{"compound": "sodium plutonium oxide (NaPuO4)", "space_group": "Cmmm, no. 65", "system": "(011)-oriented surface", "method": "ML-DFT-r2SCAN", "ionization energy [eV]": 6.79}
{"compound": "Ba9MgBe2Te12", "space_group": "Fd-3m", "system": "(110) surface", "method": "ML-DFT-r2SCAN", "ionization energy [eV]": 4.20}
{"compound": "ZrH10C15Br2O3", "space_group": "P21/m, no. 11", "system": "(100)-oriented surface", "method": "ML-DFT-r2SCAN", "ionization energy [eV]": 5.62}
{"compound": "Rb2AgLuCl6", "space_group": "Fm-3m", "system": "(111) surface", "method": "ML-r2SCAN+rVV10", "ionization energy [eV]": 6.13}